Machine-learning estimates for known or invented materials (not calculations)

| compound | space group | functional | density [g/cm³] |
|---|---|---|---|
| Sc2Pt3Y2 | R-3m, No. 166 | ML-r²SCAN | 9.6 |
| Ba10Sr2Ge15Pd3 | C2/m, No. 12 | ML-r²SCAN | 5.64 |